Calculated results with some random noise added

Crystal & Case & Theory & Remark & Binding energy (positive if they attract) (Al_B(0) + Al_B(0) → Al_B–Al_B(0)) [eV] \\
\hline
h-BN & Al atom occupying a B site paired with Al in place of one B atom & approximate HSE06 & Al_B–Al_B(0) has rearranged away from the named sites & 0.61 \\